Calculated results with some random noise added

At the approximate HSE06 hybrid DFT level, B on Si's site next to C on Si's site in 4H-SiC (P63mc) shows a transition level above valence band (+1/0) of -0.29 eV.